Approximate values from a learned model for materials that may not exist

Q: What does ML-r2SCAN+rVV10 give for triclinic strontium sulfate (SrSO4) in No. 2?
A: The ΘD from the first moment of the phonon DOS is 902 K.

Task: estimate the ML-r2SCAN result for orthorhombic Ba2TbCu3O7 in No. 47.
Answer: ΘD from the first moment of the phonon DOS 513 K

Task: estimate the ML-r2SCAN+rVV10 result for SrHgGeSe4 in Ama2.
Answer: ΘD from the first moment of the phonon DOS 247 K

Task: estimate the ML-r2SCAN+U result for BiNiTaO6 in P42nm.
Answer: ΘD from the first moment of the phonon DOS 669 K